Please note that all values here are machine-learned estimates of the indicated method's results, not actual calculations or measurements. Some random noise has been added.

Note on a vacancy whose nearest neighbours include two P and two Sn in Ge (remark: all defects neutral): total vacancy-dopant binding energy with ML-HSE06 is 3.92 eV.
Note that the ML-HSE06 binding energy (cost of moving the two defects far apart, all species neutral) for Li on the Si sublattice and interstitial H in adjacent positions in the SiGe, ordered as zinc blende (the real alloy is random) lattice is 2.2 eV.
Evaluating the pairwise binding energy for germanium with Au at an interstitial site sitting right next to a single Ru interstitial (remark: all defects neutral) with ML-HSE06 gives 1.2 eV.
The ML-HSE06 number for the neutral binding energy (referenced to the two isolated neutral defects, positive if pairing is favoured) of the 1NN complex of substitutional As on the Si site with Br at a site normally held by Ge in SiGe, ordered as zinc blende (the real alloy is random) is 1.43 eV.
Method: ML-HSE06; property: pair binding strength (energy by which the neutral pair lies below its separate neutral constituents); structure: substitutional Te on the Ge site and interstitial Ta on neighbouring sites in germanium; value: about 0.6 eV.
This section concerns the first-neighbour pair formed by a substitutional Ba atom and substitutional Zr in germanium, whose binding energy (separated minus paired, all defects neutral) in ML-HSE06 is 2.70 eV.
For Zn at an interstitial site attached to a cluster of four Bi substituted next to a vacancy in germanium (remark: all defects neutral), the incremental interstitial binding energy at the ML-HSE06 level of theory is 1.45 eV.
Using ML-HSE06, we find that the binding energy (neutral pair relative to its separate neutral parts, positive if bound) for a single Ti atom replacing Ge in the first coordination shell of an interstitial vanadium atom in Ge (Fd-3m) is 1.51 eV.
For a dopant-vacancy complex of composition GaV in silicon after capturing the Ta interstitial (remark: all defects neutral), ML-HSE06 gives the stepwise interstitial binding energy as about 2.8 eV.
Entry for a single Sr atom replacing Ge and substitutional Na on the Ge site in adjacent positions in the SiGe lattice: ML-HSE06 pairing energy (isolated neutral defects minus neutral pair, positive if bound) = 2.98 eV.
ML-HSE06 puts the binding energy (drop in energy from two distant neutral defects to one neutral pair) for an interstitial O atom next to the Cd_Ge substitutional defect in SiGe, ordered as zinc blende (the real alloy is random) at 1.1 eV.
With ML-HSE06, the interstitial detachment energy (cost of moving the added interstitial far from the cluster, all species neutral) for a cluster of four Te substituted next to a vacancy in silicon after capturing an extra vanadium atom between lattice sites is 0.5 eV.
The ML-HSE06 value of the binding energy for the first-neighbour pair formed by Fe on the Ge sublattice and an extra Ru atom between lattice sites in germanium (remark: all defects neutral) is 1.7 eV.
For the neutral binding energy (referenced to the two isolated neutral defects, positive if pairing is favoured) of the Ca-on-Ge substitution paired with Hf at an interstitial site at nearest-neighbour distance in SiGe, ordered as zinc blende (the real alloy is random), ML-HSE06 yields 3.1 eV.
This section concerns the 1NN complex of substitutional In with an interstitial Pd atom in Ge, whose neutral complex binding energy in ML-HSE06 is 1.1 eV.
